NaTbO2 [I41/amd]
functional: ML-r²SCAN
refractive index: 1.87

Ge2Ag3Zn4 [C2/m]
functional: ML-r²SCAN
colour CIELAB (L*): 86.0

Zn5Ga4Al2 [No. 12]
functional: ML-r²SCAN
states at Fermi level with spin-orbit coupling: 0.289 per eV per atom

Sr4Ge2ClO9F [No. 59]
functional: ML-r²SCAN
electron Frohlich coupling: 4.1